STeZn2 [Cm], lithium-for-zinc substitution by ML-HSE06 (remark: further charges may be stable) → ε(0/−1) − Ev 0.04 eV
Nb2SnPbO8 [P21] by ML-r2SCAN+U → estimated band gap Eg 3.04 eV
HfTl/HfO2 interface by ML-r²SCAN (remark: a learned potential made the glass) → unrelaxed work of separation 1.70 J m⁻²
β-(AlxGa1−x)2O3 (x = 0.25)/β-Al0.25In0.25Ga1.5O3 heterojunction, (010) orientation, at the in-plane lattice constant of β-Al0.25Ga1.75O3 by an ML model of a dielectric-dependent hybrid + SOC (remark: this method failed a lab check) → VBO (first layer relative to the second layer) 0.04 eV